Learned estimates of DFT results for possibly hypothetical materials (not first-principles results):

| Compound | Symmetry | Case | Method | Enthalpy of solution from the pure element [eV] |
|---|---|---|---|---|
| Sc (scandium) | P63/mmc | dilute Pd impurity | ML-r²SCAN | -1.1 |